Q: What does ML-r²SCAN+rVV10 give for the Os(10-10)/ML GaS contact?
A: The unrelaxed work of separation W_sep is 1.32 J/m^2.

Task: estimate the ML-r²SCAN+rVV10 result for the Pd(110)/ML Bi2Te3 contact.
Answer: unrelaxed work of separation W_sep 2.61 J/m^2

Q: What does ML-r²SCAN+rVV10 give for monolayer MoSSe (Se side down) on Sb(0001)?
A: The unrelaxed work of separation W_sep is 0.24 J/m^2.

Task: estimate the ML-r²SCAN+rVV10 result for monolayer GaSe on Pd(100).
Answer: unrelaxed work of separation W_sep 1.25 J/m^2

Q: What does ML-r²SCAN+rVV10 give for the NbC(100)/ML MoSi2N4 contact?
A: The unrelaxed work of separation W_sep is 0.46 J/m^2.

Task: estimate the ML-r²SCAN+rVV10 result for the Sb(0001)/ML WSSe (Se side down) contact.
Answer: unrelaxed work of separation W_sep 0.25 J/m^2

Task: estimate the ML-r²SCAN+rVV10 result for the NbN(100)/ML BiOI contact.
Answer: unrelaxed work of separation W_sep 0.69 J/m^2

Task: estimate the ML-r²SCAN+rVV10 result for the Nb2CS2/ML WSSe (S side down) contact.
Answer: unrelaxed work of separation W_sep 0.34 J/m^2

Q: What does ML-r²SCAN+rVV10 give for monolayer Sb2Te3 on VSe2?
A: The unrelaxed work of separation W_sep is 0.29 J/m^2.

Task: estimate the ML-r²SCAN+rVV10 result for the PtTe2/ML MoS2 contact.
Answer: unrelaxed work of separation W_sep 0.28 J/m^2

Task: estimate the ML-r²SCAN+rVV10 result for the Rh(111)/ML HfS2 contact.
Answer: unrelaxed work of separation W_sep 1.64 J/m^2

Q: What does ML-r²SCAN+rVV10 give for the Ir(111)/ML HfSe2 contact?
A: The unrelaxed work of separation W_sep is 1.15 J/m^2.

Q: What does ML-r²SCAN+rVV10 give for the Rh(111)/ML MoTe2 contact?
A: The unrelaxed work of separation W_sep is 1.68 J/m^2.

Task: estimate the ML-r²SCAN+rVV10 result for the Ru(10-11)/ML Sb2Te3 contact.
Answer: unrelaxed work of separation W_sep 3.01 J/m^2

Q: What does ML-r²SCAN+rVV10 give for the Co(0001)/ML TiS3 contact?
A: The unrelaxed work of separation W_sep is 2.47 J/m^2.

Q: What does ML-r²SCAN+rVV10 give for the Ti(10-11)/ML MoS2 contact?
A: The unrelaxed work of separation W_sep is 3.86 J/m^2.

Task: estimate the ML-r²SCAN+rVV10 result for the Ni(100)/ML ZrS3 contact.
Answer: unrelaxed work of separation W_sep 3.82 J/m^2

Q: What does ML-r²SCAN+rVV10 give for the TiSe2/ML MoS2 contact?
A: The unrelaxed work of separation W_sep is 0.28 J/m^2.

Task: estimate the ML-r²SCAN+rVV10 result for the TaN(110)/ML WSi2N4 contact.
Answer: unrelaxed work of separation W_sep 1.11 J/m^2

Q: What does ML-r²SCAN+rVV10 give for monolayer MoTe2 on TaS2?
A: The unrelaxed work of separation W_sep is 0.36 J/m^2.

Task: estimate the ML-r²SCAN+rVV10 result for the PdBi2/ML MoS2 contact.
Answer: unrelaxed work of separation W_sep 0.37 J/m^2

Q: What does ML-r²SCAN+rVV10 give for the Al(110)/ML BiOCl contact?
A: The unrelaxed work of separation W_sep is 0.34 J/m^2.

Task: estimate the ML-r²SCAN+rVV10 result for the CoSi2(110)/ML MoSe2 contact.
Answer: unrelaxed work of separation W_sep 0.66 J/m^2

Task: estimate the ML-r²SCAN+rVV10 result for the Re(10-10)/ML Sb2Te3 contact.
Answer: unrelaxed work of separation W_sep 3.46 J/m^2

Q: What does ML-r²SCAN+rVV10 give for the PdTe2/ML WSSe (S side down) contact?
A: The unrelaxed work of separation W_sep is 0.28 J/m^2.

Task: estimate the ML-r²SCAN+rVV10 result for monolayer BiOCl on Al(111).
Answer: unrelaxed work of separation W_sep 0.26 J/m^2

Q: What does ML-r²SCAN+rVV10 give for the In(101)/ML GaTe contact?
A: The unrelaxed work of separation W_sep is 0.34 J/m^2.

Q: What does ML-r²SCAN+rVV10 give for monolayer PbI2 on Ir(110)?
A: The unrelaxed work of separation W_sep is 1.34 J/m^2.

Q: What does ML-r²SCAN+rVV10 give for the TiN(100)/ML MoSi2N4 contact?
A: The unrelaxed work of separation W_sep is 0.53 J/m^2.

Q: What does ML-r²SCAN+rVV10 give for the Tl(10-10)/ML BiOI contact?
A: The unrelaxed work of separation W_sep is 0.32 J/m^2.

Task: estimate the ML-r²SCAN+rVV10 result for the Bi(01-12)/ML BiOBr contact.
Answer: unrelaxed work of separation W_sep 0.25 J/m^2